HfO2(010) [Pbca]/cubic Ar(110) interface / ML-r²SCAN+rVV10 with HSE06 band edges / conduction offset (film less substrate): -1.86 eV